Estimates, from a fitted model

Columns: ML-estimated Young's modulus [GPa]; ML-estimated volume per atom [Å³]; ML-estimated Debye temperature θ_D [K]; ML-estimated thermal conductivity [W/(m K)]
intermetallic TiMn₂Ir: 217, 13.81, 359, 11
LaNb4Sb10Sn2: 129, 24.5, 266, 3.1
TiCoSb₀.₇Sn₀.₃: 187, 16.94, 400, 12
Pt0.9Rh0.1: 184, 14.89, 243, 52
Ta₁.₆Zr₆.₄O₀.₀₂ (tantalum zirconium oxide): 76, 22.1, 185, 12
Tb0.4Hf0.6C0.82: 284, 14.88, 458, 25
RuSi₂ (ruthenium silicide): 274, 13.81, 600, 17
GdFeGe (gadolinium iron germanide): 124, 18.96, 300, 6.4
Ta₀.₉Ti₀.₁N (tantalum titanium nitride): 451, 10.88, 493, 20
ZrC₀.₉₀₂₄Co₀.₀₃₇₆: 379, 13.30, 667, 25
intermetallic NbCu₂: 202, 13.66, 381, 56
MgSi₃ (magnesium silicide): 111, 18.48, 509, 12
GeAu₅: 57, 16.98, 139, 31
Mn₂PtSi₂ (manganese platinum silicide) (Cmmm): 196, 13.67, 373, 12
LiNiClO4: 70, 11.69, 420, 2.5
LuGaSi₂ (lutetium gallium silicide): 129, 18.00, 334, 25
Si₀.₉₉Ge₀.₀₁: 152, 20.1, 621, 64
intermetallic Fe₀.₁₄Ni₀.₈₆: 221, 11.04, 457, 110
La₀.₀₆Pb₀.₉₄ClF: 44.6, 20.7, 181, 0.63
InBr2S4 (P4/nnc): 20.9, 27.7, 162, 1.1
Ti₃Mg₂Ho₄Ge₅C₂: 159, 17.90, 350, 10
PtC2: 244, 11.32, 385, 51
intermetallic Mn₀.₉Ni₀.₁: 182, 12.81, 425, 11
Ti₀.₈₈₅Cr₀.₁₁₂O₀.₀₀₁₇S₀.₀₀₀₁: 108, 16.85, 345, 10